Estimated by a model fitted to DFT

{"compound": "2H-AlN", "system": "Cl_i interstitial beside an Ag atom occupying an Al site", "method": "ML-estimated HSE06", "remark": "shallow levels aren't counted", "ε(-1/-3) − E_V [eV]": 4.31}
{"compound": "InGaZnO4", "space_group": "P2/m", "system": "complex of a vacancy left by a missing In atom and Ag occupying one In site at nearest-neighbour separation, an ordered alloy", "method": "ML-estimated HSE06", "remark": "shallow levels aren't counted", "-2/-3 thermodynamic level (from VBM) [eV]": 1.87}
{"compound": "hexagonal La2O3", "space_group": "P-3m1", "system": "Sn_La substitutional defect immediately neighbouring Cl at a site normally held by O", "method": "ML-predicted HSE06", "remark": "shallow levels aren't counted", "energy of the -3/-4 transition above the valence band top [eV]": 5.17}
{"compound": "4H-SiC", "system": "Se on C's site next to interstitial H", "method": "surrogate HSE06", "remark": "shallow levels aren't counted", "ε(+1/-1) − E_V [eV]": 3.07}